Learned estimates of DFT results for known or invented materials:

crystal & space group & theory & R at λ = 450 nm [%] \\
\hline
Hf10Sb3Bi4 & I4/mmm & ML-r2SCAN+rVV10 & 45.0 \\
LaRuB & P-62m & ML-DFT-r2SCAN & 50.9 \\
Al3Pt2Se6 & Cmcm & ML-r2SCAN+rVV10 & 28.6 \\
SrAl2 & P6_3/mmc & ML-DFT-r2SCAN & 57.5 \\